Estimated by a model fitted to DFT

[estimated HSE] Si-I, Cl_i–Cr_i: association energy for Cl_i^{×} + Cr_i^{×} -> (Cl_i–Cr_i)^{×} (energy cost of separating the pair) = 1.07 eV
[estimated HSE] monoclinic HfO2 (space group P21/c), Be on Hf's site next to S on O's site: association energy for Fermi energy at mid-gap (energy cost of separating the pair) = 1.65 eV
[ML-estimated HSE] 3C-SiC (space group F-43m), In on C's site next to Pt on C's site: association energy for In_C′ + Pt_C′ -> (In_C–Pt_C)′′ (energy cost of separating the pair) = 0.28 eV
[ML-HSE] hexagonal GaN, Si_Ga–O_i: association energy for Si_Ga^{•} + O_i′′ -> (Si_Ga–O_i)′ (energy cost of separating the pair) = 0.96 eV
[ML-predicted HSE] alpha-quartz SiO2 (space group P3221), As on Si's site next to Fe on Si's site: association energy for As_Si′ + Fe_Si′ -> (As_Si–Fe_Si)′′ (energy cost of separating the pair) = -0.56 eV
[ML-HSE] corundum (Al2O3), Na_Al–V_O: association energy for Na_Al^{×} + V_O^{••} -> (Na_Al–V_O)^{••} (energy cost of separating the pair) = 1.57 eV
[ML-predicted HSE] monoclinic ZrO2 (space group P21/c), Ga on Zr's site next to interstitial Zr: association energy for Fermi energy at mid-gap (energy cost of separating the pair) = 1.93 eV